Estimates for ideal, clean interfaces

We ran ML-predicted r²SCAN+rVV10 on hexagonal NdGa₂(0001) covered by WC-type MoP(101̄0) and found that its ideal work of separation (W_sep) is 2.99 J m-2.
We ran ML-predicted r²SCAN+rVV10 on chalcopyrite AgInTe₂(001) covered by tetragonal Ni₃P(110) (remark: this method failed a lab check: work of separation) and found that its ideal work of separation (W_sep) is 1.37 J m-2.
We ran ML-predicted r²SCAN+rVV10 on hexagonal NbN(101̄0) covered by L12 NbIr₃(100) and found that its ideal work of separation (W_sep) is 3.66 J m-2.
When Fm-3m AgBr(110) on I-42d CdSiAs2(101) is calculated with ML-predicted r²SCAN+rVV10, the ideal work of separation (W_sep) is 0.69 J m-2.
When orthorhombic BaSiO₃(001) covered by body-centered tetragonal In(110) is calculated with ML-predicted r²SCAN+rVV10 (remark: this method failed a lab check: work of separation), the ideal work of separation (W_sep) is 0.54 J m-2.
We ran ML-predicted r²SCAN+rVV10 on cubic KBr(100) covered by cubic CsF(100) and found that its ideal work of separation (W_sep) is 0.2 J m-2.
When orthorhombic BiF₃(010) covered by β′-TaRu(110) is calculated with ML-predicted r²SCAN+rVV10 (remark: this method failed a lab check: work of separation), the ideal work of separation (W_sep) is 2.12 J m-2.
When cubic GaN(111)A covered by trigonal HfSe₂(0001) is calculated with ML-predicted r²SCAN+rVV10, the ideal work of separation (W_sep) is 1.19 J m-2.